Estimates, from a fitted model

# ML-estimated formation enthalpy [eV/atom]; ML-estimated modulus of rigidity [GPa]
Ce6Al2Rh9Si3: -0.97, 40.8
Sm₁.₉₄Y₀.₀₆SO₂ (P-3m1): -3.62, 63
O₁₂SSi₃Zr₂: -2.98, 48.9
MgPr₂O₄: -3.51, 78
CoTe: -0.20, 43.1
Cs3AlO3 (C2/m): -2.23, 13.2
K5Pb2H2F15: -2.44, 10.7
ScSeI: -1.70, 16.1
NdNaCs₂F₆: -3.57, 18.7
Sr3N2: -0.70, 27.1
P₄.₁₇₂Ge₀.₀₅C: 0.16, 15.3
LiAlH₂CO₅: -2.07, 31.1
CuH6SeO7: -0.96, 16.9
EuNaF₄: -3.81, 30.1
Co₂TiC: -0.43, 103
Be₃PrBr₉: -1.52, 7.6